Learned estimates of DFT results for real and hypothetical materials (not first-principles results):

We ran ML-PBEsol+U on orthorhombic TaTiCuO$_{5}$ (No. 62) (remark: without LO-TO splitting) and found that its top optical phonon is 924 cm⁻¹.